Estimated by a model fitted to DFT

compound  method  remark  result
cubic Cu<sub>3</sub>Au(100)/cubic PdCu<sub>3</sub>(111) interface  ML-predicted r2SCAN+rVV10  -  ideal work of separation (W<sub>sep</sub>) 3.48 J/m²
B2 ErMg(100)/α-Ga(001) interface  ML-predicted r2SCAN+rVV10  -  ideal work of separation (W<sub>sep</sub>) 2.87 J/m²
Pm-3m ScPt3(110) on I41md NbP(101)  ML-predicted r2SCAN+rVV10  -  ideal work of separation (W<sub>sep</sub>) 3.87 J/m²
Pm-3m TiTc(100) on Fd-3m MgRh2O4(100)  ML-predicted r2SCAN+rVV10  this method failed a lab check: work of separation  ideal work of separation (W<sub>sep</sub>) 5.48 J/m²
cubic LaPt<sub>2</sub>(110)/cubic Mo<sub>3</sub>Ga(110) interface  ML-predicted r2SCAN+rVV10  -  ideal work of separation (W<sub>sep</sub>) 3.93 J/m²
Y(0001) on Ta2O5(110) (B-type pentoxide structure)  ML-predicted r2SCAN+rVV10  this method failed a lab check: a work of adhesion's change between two substrates  separation work 2.63 J/m²
orthorhombic Nb<sub>5</sub>B<sub>6</sub>(010)/rhombohedral Ti<sub>5</sub>Al<sub>2</sub>C<sub>3</sub>(0001) interface  ML-predicted r2SCAN+rVV10  -  ideal work of separation (W<sub>sep</sub>) 4.14 J/m²
orthorhombic scandium monosilicide (001)/orthorhombic calcium hydride (100) interface  ML-predicted r2SCAN+rVV10  this method failed a lab check: work of separation  ideal work of separation (W<sub>sep</sub>) 1.2 J/m²